Within ML-r2SCAN+rVV10, trigonal Sr2Mn2InBiAs2 (space group P3m1) is found to have an electron band mass of 0.51 m0.
Within ML-DFT (r2SCAN), trigonal V10Ni4AgS10 (space group P31m) is found to have a rigidity modulus of 55 GPa.
Within ML-DFT (r2SCAN), the Vac_Ag[0] defect in monoclinic AgPd3Si4 (space group P2_1/m) (Ag-rich) is found to have an energy of formation of 0.78 eV.
A (100) slab of orthorhombic TlTeF5 (space group Pnma) was studied in ML-r2SCAN+rVV10, where its γ_surf equals 0.25 J/m2.